Approximate values from a learned model (not calculations):

InP (110)–YB2 interface / ML-DFT-r2SCAN / interface energy: 0.25 J/m²